Throughout this document, values are a machine-learned model's estimates of what the named functional would produce, not calculations or measurements. Some random noise has been added.

Q: What is the ML-HSE06 pair dissociation energy (energy needed to split the neutral pair into isolated neutral defects) for a complex of Sb occupying one Te site and the Mn-on-Zn substitution at nearest-neighbour separation in ZnTe (F-43m)? A: 2.18 eV.
Based on ML-r2SCAN+rVV10, the interfacial work of separation (both surfaces relaxed, impurity retained by the one that binds it more strongly) for Pt(111) deposited over Al at 11.6 atoms per nm² on Ta3N5(110) (pseudobrookite structure) (remark: this method failed its lab check) is estimated at about 1.93 J/m².
Within the ML-r2SCAN+rVV10 approximation, the relaxed film-substrate work of separation for B-ended CuAl2-type Mo2B(001) coated with W(110), with 1.3e15 Mn atoms per square centimetre at the boundary (remark: this method has passed no lab check, and failed one on pairs that react) takes the value 5.97 J/m².
For the Bi(0001)/corundum-type Al2O3(0001) interface after the addition of H at a dose of 8.8e14 cm^-2 (remark: this method failed a lab check: a work of adhesion's change between two substrates), the interfacial work of separation expected from ML-r2SCAN+rVV10 is 0.4 J/m².
Question: For the nearest-neighbour configuration of vanadium on the Zr sublattice and substitutional Mn on the Zr site in monoclinic ZrO2, what is the pair binding energy (neutral charge states, negative if unbound) in ML-HSE06? Answer: 4.0 eV.
